# A fitted model's guesses for known or invented materials

Crystal & Space group & Method & Result \\
\hline
KFeO2 & Immm & ML-r2SCANh & high-frequency dielectric constant 3.26 \\
SrBe2O3 & Pnma & ML-r2SCAN & r2SCAN high-frequency relative permittivity 3.11 \\
SrTaTi$_{10}$AsO$_{20}$ & P$\bar{4}$, No. 81 & ML-HSE06 & high-frequency dielectric constant 5.78 \\
SrMgGe$_2$Te$_6$ & C2/c, No. 15 & ML-r2SCAN & high-frequency dielectric constant 9.9 \\